Formula; Symmetry; Theory; Result
C6H4Cl2MnN2; P21/c; ML-r²SCAN+rVV10; net magnetic moment 0.000 μB per atom
FeAgW2O8; No. 2; ML-r2SCAN; predicted band gap with spin-orbit coupling 1.27 eV
InAu2; No. 194; ML-r2SCAN; volume 20.1 Å³ per atom
YHfNi4Rh; No. 123; ML-r2SCAN; formation energy with spin-orbit coupling -0.40 eV/atom